Output of a DFT surrogate for possibly hypothetical materials:

[ML-r2SCAN meta-GGA] Sc2Si2O7 in P21/c, neutral O vacancy, O-rich: E_f = 5.8 eV
[ML-r2SCAN+rVV10] Ba3YAs3 in P21/c, neutral Ba vacancy, Ba-rich: E_f = 4.4 eV
[ML-r2SCAN meta-GGA] O12 Pd1 Te4 V1 in P3̄1m, Vac_O (q = 0) center, O-rich: E_f = 2.1 eV
[ML-r2SCAN meta-GGA] AgCu2O4 in P-1, neutral O vacancy, O-rich: E_f = 0.8 eV
[ML-r2SCAN+rVV10] CaMg5As4 in P-3m1, neutral Ca vacancy, Ca-rich: E_f = 4.7 eV
[ML-r2SCAN+rVV10] Ag1 Bi2 S4 in Fd3̄m, V_Ag (q = 0) center, Ag-rich: E_f = 1.2 eV
[ML-r2SCAN+rVV10] Pb3CdS4 in R-3m, neutral S vacancy, S-rich: E_f = 2.3 eV
[ML-r2SCAN meta-GGA] Cu5 Rh4 Si1 in P1̄, V_Cu (q = 0) center, Cu-rich: E_f = 1.2 eV
[ML-r2SCAN meta-GGA] Al1 Bi1 Cu1 O1 in P4/nmm, V_Cu (q = 0) center, Cu-rich: E_f = 0.0 eV
[ML-r2SCAN meta-GGA] La2SnAgAs2O2 in P-4m2, neutral O vacancy, O-rich: E_f = 5.6 eV
[ML-r2SCAN meta-GGA] Sc3ZnCu2 in P-3m1, neutral Zn vacancy, Zn-rich: E_f = 1.5 eV
[ML-r2SCAN meta-GGA] Au4 Zr1 in Pnma, V_Au (q = 0) center, Au-rich: E_f = 0.8 eV
[ML-r2SCAN meta-GGA] Ge3 Hf6 Mo2 N5 in P6₃/mmc, V_N (q = 0) center, N-rich: E_f = 2.6 eV
[ML-r2SCAN meta-GGA] TiSi2N4 in I-42d, neutral N vacancy, N-rich: E_f = 4.1 eV
[ML-r2SCAN meta-GGA] Si2FeGe in Imm2, neutral Si vacancy, Si-rich: E_f = 1.5 eV
[ML-HSE06+D3] MgPdSe2 in Pnma, neutral Se vacancy, Se-rich: E_f = 2.5 eV
[ML-r2SCAN meta-GGA] Nb1 Pd1 Y1 in Pnma, V_Nb (q = 0) center, Nb-rich: E_f = 1.7 eV
[ML-r2SCAN meta-GGA] Ac2 Au1 Cs3 S4 in R3̄m, V_S (q = 0) center, S-rich: E_f = 5.2 eV
[ML-r2SCAN+U] Cd7 Cu16 Ga1 O32 in R3m, V_Cu (q = 0) center, Cu-rich: E_f = 3.5 eV
[ML-r2SCAN meta-GGA] Al1 Ru1 in Pm3̄m, V_Ru (q = 0) center, Ru-rich: E_f = 1.7 eV
[ML-r2SCAN meta-GGA] Ca1 Ge1 Mg3 N4 in Cm, V_N (q = 0) center, N-rich: E_f = 2.3 eV
[ML-r2SCAN meta-GGA] Cr6Ge5Mo9C5 in P-3m1, neutral C vacancy, C-rich: E_f = 0.5 eV
[ML-r2SCAN+rVV10] Cl1 In1 O3 Te1 in P2₁/c, V_Cl (q = 0) center, Cl-rich: E_f = 3.7 eV
[ML-r2SCAN+rVV10] Mo3 V2 W4 in I4/mmm, Vac_W (q = 0) center, W-rich: E_f = 3.8 eV